A fitted model's guesses for real and hypothetical materials (not first-principles results)

According to ML-r2SCAN+rVV10, La₈P₃Te₃S (R3̄m) has a solar absorptivity of the opaque material of 60.8 %.

At the ML-r²SCAN level, LaFe₂Si₂ (I4/mmm) shows a phonon free energy at 600 K of -118 meV atom⁻¹.

At the ML-r²SCAN level, Ba₂NdBiO₆ (Fm3̄m) shows a single-crystal elastic constant C44 of 45.6 GPa.

At the ML-r2SCAN+rVV10 level, CaFe₂Bi₄ (Cmcm) shows a speed of longitudinal sound waves of 2.77 km/s.

According to ML-r2SCAN+U, Cu₂Al₂Ge₄O₁₃ (P2₁/m) has a ρ_calc of 4.42 g/cm3.

According to ML-r²SCAN, NaPd₂Al (R3̄m) has a width of the photon-energy range with hyperbolic dispersion of 0.000 eV.

At the ML-r²SCAN level, Fr₂TlCuIBr₂Cl (P3̄m1) shows an estimated min. direct gap of 2.30 eV.

According to ML-r2SCAN+rVV10 shifted to the HSE06 gap, PbSb₂S₄ (R3̄m) has a n(0) of 3.95.

According to ML-r2SCAN+U, Li₁₂Mn₂GaCoO₁₁ (P4/nmm) (absolute temperature 300 K) has a frequency below which phonons contribute 50% of κL of 75.8 cm⁻¹.

At the ML-r²SCAN level, Ag₃Cu₂Cl₇ (I4/mmm) shows a shear-wave speed cs of 1.45 km/s.

According to ML-r²SCAN, CaCoGe (P4/nmm) has a largest sphere-integrated spin magnetic moment of 1.05 μB.

At the ML-r2SCAN+U level, Mn3Y7O13Cl (P-42m) (at 300 K) shows a LTC along the c-axis of 1.69 W m⁻¹ K⁻¹.

At the ML-r2SCAN+rVV10 with HSE06 band edges level, N at the Se position (NSe) in Cs₈TeAs₂Se₆ (P1̄) (remark: further charges may be stable) shows a (0/-1) thermodynamic transition level below the conduction band edge of 0.60 eV.

At the ML-r2SCAN+rVV10 and r2SCAN level, W3YSe2O6 (P-6m2) shows a single-crystal elastic constant C11 of 352 GPa.

At the ML-r²SCAN level, La₄NiBi (C2/c) shows a d ln μ/d ln V of the magnetic moment μ of 2.66.

According to ML-r²SCAN, Ba6SrCu3 (P21/c) has a density of states at the Fermi energy of 0.76 per eV per atom.